Machine-learning estimates, not calculations

potassium magnesium hydride (100)/magnesium aluminate (100) stack by estimated r²SCAN+rVV10 -> interface separation energy 2.06 J/m2
P42/mnm IrO2(100) on P63mc BeO(11-20) by estimated r²SCAN+rVV10 (remark: this method failed a lab check: work of separation) -> interface separation energy 0.38 J/m2
R-3c Zr3O(10-11) on I4/mmm Sr2TiO4(001) by estimated r²SCAN+rVV10 (remark: this method failed a lab check: work of separation) -> interface separation energy 1.47 J/m2
aluminum(100)/Mo3Al2C(100) stack by estimated r²SCAN+rVV10 -> interface separation energy 3.37 J/m2
Pm-3m ScAl3(100) on Pm-3m HoRh(111) by estimated r²SCAN+rVV10 -> interface separation energy 3.46 J/m2
Cr(110) on B-ended Mo2B(001) (CuAl2 structure) by estimated r²SCAN+rVV10 (remark: this method has passed no lab check, and failed one on pairs that react) -> work of interfacial separation per unit area 4.91 J/m2
P4/mmm PdHg(101) on Fm-3m LiCl(100) by estimated r²SCAN+rVV10 (remark: this method failed a lab check: work of separation) -> interface separation energy 0.37 J/m2
Fm-3m ScS(100) on P-3m1 Sc2C(01-11) by estimated r²SCAN+rVV10 -> interface separation energy 1.11 J/m2
Ti5Te4(110)/Bi4Se3(0001) stack by estimated r²SCAN+rVV10 -> interface separation energy 0.45 J/m2
CoGa3(111)/PtIn2(111) stack by estimated r²SCAN+rVV10 -> interface separation energy 1.76 J/m2
dinickel boride (101)/barium selenide (100) stack by estimated r²SCAN+rVV10 (remark: this method failed a lab check: work of separation) -> interface separation energy 1.17 J/m2
Fm-3m Ag(110) on Pm-3m LiTl(110) by estimated r²SCAN+rVV10 -> interface separation energy 1.65 J/m2
Pm-3m Sc3InN(100) on Pnnm Pd2B(010) by estimated r²SCAN+rVV10 -> interface separation energy 3.05 J/m2
P63mc GaN(10-10) on I41/amd NbBO4(110) by estimated r²SCAN+rVV10 -> interface separation energy 0.93 J/m2
thorium mononitride (100)/calcium pyrotantalate (100) stack by estimated r²SCAN+rVV10 (remark: this method failed a lab check: work of separation) -> interface separation energy 1.65 J/m2
AgMg(110) on a hafnium oxide (001) (tetragonal zirconia structure) substrate by estimated r²SCAN+rVV10 (remark: this method failed a lab check: a work of adhesion's change between two substrates) -> work of interfacial separation per unit area 1.05 J/m2
calcium(001) on a Ti-terminated titanium tin carbide (0001) (211 MAX structure) substrate by estimated r²SCAN+rVV10 (remark: this method has passed no lab check, and failed one on pairs that react) -> work of interfacial separation per unit area 1.98 J/m2
CuAu3(100)/zinc aluminum selenide (001) stack by estimated r²SCAN+rVV10 (remark: this method failed a lab check: work of separation) -> interface separation energy 1.45 J/m2
titanium(0001) on a tantalum nitride (110) (rock salt structure) substrate by estimated r²SCAN+rVV10 (remark: this method has passed no lab check, and failed one on pairs that react) -> work of interfacial separation per unit area 4.75 J/m2
Cu2CdGeTe4(001)/zinc orthostannate (001) [spinel (100)] stack by estimated r²SCAN+rVV10 -> interface separation energy 0.92 J/m2
Tl(0001) on MgO(110) (rock salt structure) by estimated r²SCAN+rVV10 (remark: this method failed a lab check: a work of adhesion's change between two substrates) -> work of interfacial separation per unit area 0.92 J/m2
sodium(110)/BaMg2Bi2(0001) stack by estimated r²SCAN+rVV10 (remark: this method failed a lab check: work of separation) -> interface separation energy 0.5 J/m2
titanium disilicide (111) [Fddd]/trivanadium silicide (110) stack by estimated r²SCAN+rVV10 -> interface separation energy 5.11 J/m2
osmium diphosphide (101)/copper antimony disulfide (001) stack by estimated r²SCAN+rVV10 -> interface separation energy 1.16 J/m2